Learned estimates of DFT results for real and hypothetical materials (not first-principles results):

Hf2Sc2Te7 (space group Fd-3m); ML-r2SCAN+U; estimated ∂Eg/∂(ln V): 2.38 eV
MgP4O6I10 (space group P-1); ML-r2SCAN+rVV10; estimated ∂Eg/∂(ln V): 0.56 eV
Ca2MnMoN4 (calcium manganese molybdenum nitride) (space group Pmmn); ML-DFT-r2SCAN; estimated ∂Eg/∂(ln V): 3.19 eV
Sr2Gd2MnW3O13 (space group P2/c); ML-DFT-r2SCAN; estimated ∂Eg/∂(ln V): 1.69 eV
Zn2HfO4 (space group C2/m); ML-DFT-r2SCAN; estimated ∂Eg/∂(ln V): -2.27 eV
Ba3Sr2CaS6 (barium strontium calcium sulfide) (space group C2/c); ML-r2SCAN+rVV10; estimated ∂Eg/∂(ln V): 1.92 eV
Ag(AsF6)2 (space group P-1); ML-r2SCAN+rVV10; estimated ∂Eg/∂(ln V): 0.39 eV
Ba4Fe4O11 (barium iron oxide) (space group R3m); ML-r2SCAN+U; estimated ∂Eg/∂(ln V): 0.12 eV
ZnGeTi2O6 (space group R3); ML-r2SCAN+U; estimated ∂Eg/∂(ln V): 3.46 eV
In2(ZrN2)3 (space group R-3c); ML-DFT-r2SCAN; estimated ∂Eg/∂(ln V): -1.44 eV
MgNiSi2O6 (space group C2/c); ML-r2SCAN+U; estimated ∂Eg/∂(ln V): -2.27 eV
Ca8Mg12Se15S5 (space group Pnma); ML-DFT-r2SCAN; estimated ∂Eg/∂(ln V): 1.21 eV
H4Fe3Ge3O12Br (space group P-43n); ML-DFT-r2SCAN; estimated ∂Eg/∂(ln V): -0.68 eV
La2TeO6 (space group P212121); ML-DFT-r2SCAN; estimated ∂Eg/∂(ln V): -4.50 eV
Li2ZrSnAs4PbSe11 (space group C2/c); ML-r2SCAN+rVV10; estimated ∂Eg/∂(ln V): 2.38 eV
SrBaAs2 (strontium barium arsenide) (space group P-62m); ML-r2SCAN+rVV10; estimated ∂Eg/∂(ln V): -0.30 eV
Sc3RuRhS2O6 (space group R3m); ML-DFT-r2SCAN; estimated ∂Eg/∂(ln V): -0.44 eV
Mg4HgS5 (magnesium mercury sulfide) (space group R3m); ML-r2SCAN+rVV10; estimated ∂Eg/∂(ln V): -2.26 eV
NaTbSi2O6 (space group P-1); ML-DFT-r2SCAN (remark: 4f levels left out); estimated ∂Eg/∂(ln V): -4.31 eV
Ac2HPO2 (space group Imm2); ML-DFT-r2SCAN; estimated ∂Eg/∂(ln V): 0.40 eV
CrO3 (space group R3c); ML-DFT-r2SCAN; estimated ∂Eg/∂(ln V): 0.37 eV
Ni2RuAsO6 (space group P21/c); ML-DFT-r2SCAN; estimated ∂Eg/∂(ln V): 0.33 eV
Ca2Zn6Si3SnO16 (space group P-1); ML-DFT-r2SCAN; estimated ∂Eg/∂(ln V): -3.52 eV